Neural-network predictions for possibly hypothetical materials (not simulated directly).

With ML-r²SCAN, we obtain for ScPd2Rh in R3m a plasma frequency of 4.39 eV.
With ML-r²SCAN, we obtain for Ru2Rh3Pd3 in Immm a plasma frequency of 5.81 eV.
With ML-r²SCAN, we obtain for DySi2Al3 in P6/mmm a plasma energy in r2SCAN of 6.09 eV.
Calculations on Sr4Mg3Bi in C2/m with ML-r²SCAN yield a plasma frequency of 2.53 eV.
Calculations on Ga3Cu5Ni2Pt6Au in Immm with ML-r²SCAN yield a plasma frequency of 4.41 eV.
With ML-r²SCAN, we obtain for Ba2Pt6InSi in C2/m a plasma frequency of 3.03 eV.
With ML-r²SCAN, we obtain for Ge16Zr5N3 in Cm a plasma frequency of 2.80 eV.
Calculations on Y8Sn3Se4S in C222 with ML-r²SCAN yield a plasma frequency of 2.95 eV.
Calculations on Mg13Al16 in I-43m with ML-r²SCAN yield a plasma frequency of 4.62 eV.
With ML-r²SCAN, we obtain for SrRhN in P42/mmc a plasma frequency of 5.23 eV.
Calculations on ZrPd4Pt3 in Immm with ML-r²SCAN yield a plasma frequency of 4.00 eV.
With ML-r²SCAN, we obtain for NbCr2Pt8 in I4/mmm a plasma frequency of 3.10 eV.
Calculations on YAuGe in Cmcm with ML-r²SCAN yield a plasma energy in r2SCAN of 3.15 eV.
With ML-r²SCAN, we obtain for TaRhGa in P-62m a plasma frequency of 2.83 eV.
Calculations on Hf3Ir5 in Cmmm with ML-r²SCAN yield a plasma frequency of 3.87 eV.
Calculations on PdTiO2 in R-3m with ML-r2SCAN+U yield a plasma frequency of 3.43 eV.
Calculations on Ba3ZrV7As7 in Pnma with ML-r²SCAN yield a plasma energy in r2SCAN of 1.30 eV.
Calculations on Ba2Mg2Ga7Cu7 in Cm with ML-r²SCAN yield a plasma frequency of 4.20 eV.
Calculations on La4Co in I41/amd with ML-r²SCAN yield a plasma frequency of 2.41 eV.
Calculations on Y16Al36Rh5Au in Cm with ML-r²SCAN yield a plasma frequency of 2.17 eV.
Calculations on Co3Zn in Pm-3n with ML-r2SCAN, from the Fermi surface yield a mean plasma frequency of 6.05 eV.
Calculations on AgAuIn in P-6m2 with ML-r²SCAN yield a plasma frequency of 7.69 eV.
Calculations on LaGa3Fe3CoRh4 in P-62m with ML-r²SCAN yield a plasma frequency of 3.09 eV.
Calculations on Mn3PtGa3 in C2/m with ML-r²SCAN yield a plasma frequency of 3.50 eV.